Values estimated by a neural network for materials that may not exist (not first-principles results):

When NiSr4 [Cmce] is calculated with ML-r2SCAN+rVV10, the shear modulus of elasticity is 8.6 GPa.